A fitted model's guesses:

Formula & Space group & Method & Abbe value \\
\hline
Ba2Pd3(P2O7)2 & Imma & ML-r2SCAN shifted to the HSE06 gap & 27.5 \\